Surrogate-model predictions

Calculations on monoclinic TaS3(10-2) on cubic NaF(100) with estimated r2SCAN+rVV10 (remark: this method failed a lab check: work of separation) yield a W_sep of 0.2 J m-2.
With estimated r2SCAN+rVV10, we obtain for cubic MgPd(100) on tetragonal Y2BiO2(001) a W_sep of 2.9 J m-2.
Calculations on Pd(111) on NbC(001) (rock salt structure) with estimated r2SCAN+rVV10 (remark: this method has passed no lab check, and failed one on pairs that react) yield a W_sep of 3.2 J m-2.
With estimated r2SCAN+rVV10, we obtain for L12 NbRh3(110) on cubic HfRu(110) a W_sep of 4.7 J m-2.
With estimated r2SCAN+rVV10, we obtain for hexagonal Cr2AlC(0001) on Mn5Si3-type Ti5Si3(10-10) a W_sep of 5.2 J m-2.
Calculations on P-3m1 Sc2C(0001) on Fm-3m LaS(100) with estimated r2SCAN+rVV10 yield a W_sep of 1.3 J m-2.
With estimated r2SCAN+rVV10, we obtain for tetragonal CuInSe2(101) on hexagonal CdS(10-10) a W_sep of 0.6 J m-2.
Calculations on cubic AgBr(111) on hexagonal GaS(0001) with estimated r2SCAN+rVV10 yield a W_sep of 0.3 J m-2.
Calculations on β-ZrMo2O8(20-1) on trigonal ZrSe2(0001) with estimated r2SCAN+rVV10 yield a W_sep of 0.2 J m-2.
Calculations on Fm-3m Co(100) on I41/amd Zr9S2(001) with estimated r2SCAN+rVV10 yield a W_sep of 4 J m-2.
Calculations on F-43m GaAs(110) on Fm-3m Mg2Ge(110) with estimated r2SCAN+rVV10 yield a W_sep of 1 J m-2.
With estimated r2SCAN+rVV10, we obtain for cubic PrH2(111) on rhombohedral Bi2Te2Se(0001) (remark: this method failed a lab check: work of separation) a W_sep of 0.7 J m-2.
Calculations on P4/nmm LiOH(001) on F-43m ZnS(100) with estimated r2SCAN+rVV10 yield a W_sep of 0.4 J m-2.
With estimated r2SCAN+rVV10, we obtain for orthorhombic CuTe(001) on monoclinic Bi2Se3O10(110) (remark: this method failed a lab check: work of separation) a W_sep of 0.2 J m-2.
With estimated r2SCAN+rVV10, we obtain for P21/c La2SiO5(100) on Fm-3m LiCl(100) a W_sep of 0.8 J m-2.
Calculations on I4/mmm MoSi2(101) on I41/amd Sn(110) with estimated r2SCAN+rVV10 yield a W_sep of 2.2 J m-2.
Calculations on hexagonal MoP(10-10) on tetragonal Fe2B(101) with estimated r2SCAN+rVV10 yield a W_sep of 3.6 J m-2.
Calculations on P63/mmc K3As(0001) on P63mc ZnO(11-20) with estimated r2SCAN+rVV10 yield a W_sep of 0.8 J m-2.
With estimated r2SCAN+rVV10, we obtain for body-centered cubic Mo(110) on monoclinic ZrSe3(001) (remark: this method failed a lab check: work of separation) a W_sep of 2.2 J m-2.
With estimated r2SCAN+rVV10, we obtain for orthorhombic SrSn(111) on L12 ScRh3(110) a W_sep of 2.9 J m-2.
With estimated r2SCAN+rVV10, we obtain for hexagonal Pt2B(0001) on orthorhombic PbCl2(001) (remark: this method failed a lab check: work of separation) a W_sep of 0.9 J m-2.
Calculations on antifluorite Rh2P(110) on cubic HoTl(100) with estimated r2SCAN+rVV10 yield a W_sep of 3.8 J m-2.
Calculations on Pnnm FeSe2(010) on Fm-3m CaO(100) with estimated r2SCAN+rVV10 yield a W_sep of 0.5 J m-2.
Calculations on cubic FeSi(100) on orthorhombic YF3(010) with estimated r2SCAN+rVV10 yield a W_sep of 0.7 J m-2.